Note: every value here is a machine-learned estimate of the named method's result; none was calculated or measured. Some random noise has been added.

Estimated HSE puts the E_b for neutral pair from neutral constituents (energy cost of separating the pair) for a sulfur–fluorine defect pair (S(Ge)–F(i)) in zinc-blende SiGe (compositionally ordered alloy) at 2.2 eV.
As for the Ni_i defect at the boundary between Ge(110) and a film of Ni$_{3}$Ge (remark: an idealized interface), the segregation energy with estimated r²SCAN comes out at about -1.6 eV.
Result for a single Ga atom replacing Ge at the interface that Ge(001) forms with HfSi$_{2}$ (remark: an idealized interface), estimated r²SCAN level, interface segregation energy: -0.5 eV.
For Mg at a site normally held by Si at the interface of Si(111) with an overlayer of IrGa (relaxed from COD 1523837) (remark: an idealized interface), the bulk-to-interface transfer energy (dopant energy at the best interface site minus that in the semiconductor) at the estimated r²SCAN level of theory is -3.43 eV.
Estimated r²SCAN relaxed separation work (lower of the values for leaving the impurity on the film or on the substrate) for the Tl(0001)-on-O-ended delafossite-type PtCoO$_{2}$(0001) interface carrying O at 4.5 atoms per nm² (remark: not checked against measurements): 1.5 J/m^2.
The estimated HSE prediction for the pairing energy (energy released on pairing) for neutral defects of S at an interstitial site complexed with a substitutional Sb dopant in elemental silicon (Si) is about 0.9 eV.
Our estimated HSE estimate of the total binding energy (fully separated minus clustered, neutral charge states throughout) for a monovacancy with one S and one Se substituted in its first shell in Ge is 4.77 eV.
In the case of an interface holding 3.1 atoms/nm² of H between Pt(001) and rutile-type RuO$_{2}$(110) (remark: not checked against measurements), the separation energy per unit area (after relaxation, impurity kept on the side that minimizes the energy) from estimated r²SCAN is 1.2 J/m^2.
For the Hf$_{5}$Ga$_{3}$ (relaxed from COD 1523286)/Si(001) heterointerface hosting the B_i defect (remark: an idealized interface), estimated r²SCAN gives the segregation energy (negative when the best interface site is more stable than a site inside the semiconductor) as -3.35 eV.
The binding energy E$_{b}$ for neutral pair from neutral constituents (isolated defects minus complex) obtained with estimated HSE for Ta at a substitutional site complexed with Al at a substitutional site (Ta$_{Ge}$–Al$_{Ge}$) in Ge is -0.1 eV.
The estimated HSE data give the neutral-pair binding energy for 1L WS$_{2}$ with the Sb_S substitutional defect sitting right next to N substituting for S as about 1.2 eV.
